Sn(100) in contact with MgF₂(110) by ML-r²SCAN+rVV10 (remark: this method failed a lab check) => work of separation (WoS) 0.37 J/m^2
Sb(0001) on ZrO2(−111) (baddeleyite structure) by ML-r²SCAN+rVV10 (remark: this method failed a lab check) => work of separation (WoS) 0.38 J/m^2
Cd(0001) in contact with YOF(0001) by ML-r²SCAN+rVV10 (remark: this method failed a lab check) => work of separation (WoS) 0.36 J/m^2
Na(110) in contact with MoB₂(011̄2) by ML-r²SCAN+rVV10 (remark: this method failed a lab check) => work of separation (WoS) 1.61 J/m^2
Pt₃Sn(111) in contact with NiSi₂(111) by ML-r²SCAN+rVV10 (remark: this method failed a lab check) => work of separation (WoS) 2.94 J/m^2
Pt(111) in contact with B-terminated NbB₂(0001) by ML-r²SCAN+rVV10 (remark: this method failed a lab check) => work of separation (WoS) 3.93 J/m^2
Na(110) in contact with Sr-terminated SrZrO₃(010) by ML-r²SCAN+rVV10 (remark: this method failed a lab check) => work of separation (WoS) 0.50 J/m^2
Cr(110) in contact with IrSi(010) by ML-r²SCAN+rVV10 (remark: this method failed a lab check) => work of separation (WoS) 4.51 J/m^2
Os(0001) in contact with NbSi₂(112̄1) by ML-r²SCAN+rVV10 (remark: this method failed a lab check) => work of separation (WoS) 4.76 J/m^2
K(110) on ScN(001) (rock salt structure) by ML-r²SCAN+rVV10 (remark: this method failed a lab check) => work of separation (WoS) 0.37 J/m^2
Y(0001) in contact with B-terminated MgB₂(0001) by ML-r²SCAN+rVV10 (remark: this method failed a lab check) => work of separation (WoS) 5.39 J/m^2
Ca(111) in contact with MoB(112) by ML-r²SCAN+rVV10 (remark: this method failed a lab check) => work of separation (WoS) 2.41 J/m^2